Estimated by a model fitted to DFT

When a complex of the Fe interstitial and Hf-site Ti in HfZrO4 (space group Pc) (alloy in an ordered configuration) is calculated with ML-estimated HSE (remark: shallow levels aren't counted), the (+3/+2) charge transition level above the VBM is 1.82 eV. When a complex of a Ga interstitial and a Ga interstitial in β-Ga2O3 (space group C2/m) is calculated with ML-predicted HSE (remark: shallow levels aren't counted), the (+4/+2) charge transition level above the VBM is 3.08 eV. We ran ML-HSE on a complex of the Cu interstitial and the C interstitial in diamond cubic Si (remark: shallow levels aren't counted) and found that its (0/−1) charge transition level above the VBM is 0.8 eV. We ran ML-predicted HSE on a complex of the H interstitial and Hf-site Ti in monoclinic HfO2 (space group P21/c) (remark: shallow levels aren't counted) and found that its (0/−2) charge transition level above the VBM is 4.39 eV. We ran ML-HSE on a complex of the C interstitial and Ti-site Zn in anatase TiO2 (space group I41/amd) (remark: shallow levels aren't counted) and found that its (+2/0) charge transition level above the VBM is 3.21 eV. We ran ML-predicted HSE on N on C's site next to interstitial Co in 4H-SiC (space group P63mc) (remark: shallow levels aren't counted) and found that its (+2/+1) charge transition level above the VBM is 1.77 eV. We ran ML-HSE on a complex of B-site Ti and B-site Si in h-BN (remark: shallow levels aren't counted) and found that its (0/−1) charge transition level above the VBM is 3.94 eV. When a complex of an O interstitial and O-site Cl in α-Al2O3 (space group R-3c) is calculated with ML-estimated HSE (remark: shallow levels aren't counted), the (+3/+2) charge transition level above the VBM is 0.15 eV. We ran estimated HSE on a complex of Zn-site P and Zn-site Al in zinc-blende ZnS (remark: shallow levels aren't counted) and found that its (+2/0) charge transition level above the VBM is 1.86 eV. When a complex of Ga-site Sr and Ga-site Mg in zinc-blende GaP (space group F-43m) is calculated with ML-predicted HSE (remark: shallow levels aren't counted), the (−1/−2) charge transition level above the VBM is 0.71 eV. We ran ML-HSE on a complex of Ga-site Hf and Ga-site Fe in α-GaN (remark: shallow levels aren't counted) and found that its (+1/0) charge transition level above the VBM is 2.14 eV. When a complex of an O interstitial and Si-site Mg in α-quartz SiO2 is calculated with surrogate HSE (remark: shallow levels aren't counted), the (0/−1) charge transition level above the VBM is 2.66 eV. We ran ML-estimated HSE on a complex of the Fe interstitial and Zr-site Fe in monoclinic ZrO2 (space group P21/c) (remark: shallow levels aren't counted) and found that its (−1/−2) charge transition level above the VBM is 4.33 eV. We ran ML-estimated HSE on Ba on Mg's site next to C on Mg's site in MgO (space group Fm-3m) (remark: shallow levels aren't counted) and found that its (+3/+2) charge transition level above the VBM is 0.21 eV. When a complex of In-site Sb and P-site S in ZB InP is calculated with ML-estimated HSE (remark: shallow levels aren't counted), the (+1/0) charge transition level above the VBM is 1.26 eV. We ran ML-estimated HSE on a complex of Si-site Ta and Ge-site Sn in zinc-blende SiGe (alloy in an ordered configuration) (remark: shallow levels aren't counted) and found that its (+1/0) charge transition level above the VBM is 0.75 eV.